Surrogate-model predictions

monoclinic ZrO$_{2}$, Ni$_\text{i}$-As$_\text{O}$ by ML-estimated DFT-HSE06 → binding energy (positive if they attract) (As_O(-1) + Ni_i(-2) → As_O–Ni_i(-3)) 0.49 eV
monoclinic ZrHfO$_{4}$ (space group Pc), Y$_\text{Hf}$-Ge$_\text{Zr}$, ordered mixed crystal by ML-estimated DFT-HSE06 → binding energy (positive if they attract) (between neutral defects) 0.49 eV
In2O3 (space group Ia-3), H migration by the interstitial mechanism, bixbyite, charge +1 by ML-predicted DFT-HSE06 → migration barrier 0.99 eV
sapphire (Al$_{2}$O$_{3}$), Zr$_\text{Al}$-K$_\text{Al}$ by ML-predicted DFT-HSE06 → binding energy (positive if they attract) (K_Al(0) + Zr_Al(+1) → K_Al–Zr_Al(+1)) 0.72 eV
baddeleyite-type HfO$_{2}$, K$_\text{i}$-Zr$_\text{Hf}$ by ML-predicted DFT-HSE06 (remark: shallow levels aren't counted) → transition level above valence band (+1/0) 5.25 eV
Si, Mn$_\text{i}$-Sb$_\text{Si}$ by ML-DFT-HSE06 (remark: shallow levels aren't counted) → transition level above valence band (+2/+1) 0.66 eV
cubic BN (space group F$\bar{4}$3m), O$_\text{N}$-As$_\text{B}$ by estimated DFT-HSE06 → binding energy (positive if they attract) (As_B(+2) + O_N(+1) → As_B–O_N(+3)) -2.31 eV
4H-SiC, Na$_\text{i}$-Zn$_\text{C}$ by ML-predicted DFT-HSE06 (remark: shallow levels aren't counted) → transition level above valence band (+2/+1) 0.22 eV
AlN, complex formed by vanadium in an interstitial position and a native N interstitial by ML-estimated DFT-HSE06 → binding energy (positive if they attract) (Fermi level at mid-gap) 2.86 eV
rutile GeO$_{2}$ (space group P4$_{2}$/mnm), B$_\text{Ge}$-Ag$_\text{Ge}$ by surrogate DFT-HSE06 (remark: shallow levels aren't counted) → transition level above valence band (-1/-2) 1.41 eV
rhombohedral AlLaO$_{3}$, interstitial Pd diffusion, q=+2 by ML-DFT-HSE06 → migration barrier 2.59 eV
tetragonal HfSiO$_{4}$ (space group I4$_{1}$/amd), Fe$_\text{i}$-Mo$_\text{Hf}$ by ML-DFT-HSE06 (remark: shallow levels aren't counted) → transition level above valence band (+5/+4) 0.89 eV
ZnTe, N$_\text{i}$-F$_\text{i}$ by surrogate DFT-HSE06 → binding energy (positive if they attract) (between neutral defects) 0.89 eV
monoclinic ZnGaInO$_{4}$ (space group P2/m), Se$_\text{O}$-Re$_\text{In}$, ordered mixed crystal by ML-DFT-HSE06 → binding energy (positive if they attract) (Re_In(+4) + Se_O(+2) → Re_In–Se_O(+6)) -1.53 eV
GaN, O$_\text{i}$-H$_\text{i}$ by ML-estimated DFT-HSE06 → binding energy (positive if they attract) (H_i(+1) + O_i(-2) → H_i–O_i(-1)) 2.1 eV
α-quartz SiO$_{2}$ (space group P3$_{2}$21), Cu$_\text{i}$-F$_\text{O}$ by surrogate DFT-HSE06 → binding energy (positive if they attract) (between neutral defects) 4.15 eV
antiferrodistortive TiSrO$_{3}$, Zn$_\text{Ti}$-Lu$_\text{Ti}$ by ML-predicted DFT-HSE06 → binding energy (positive if they attract) (Fermi level at the conduction band's bottom) -0.18 eV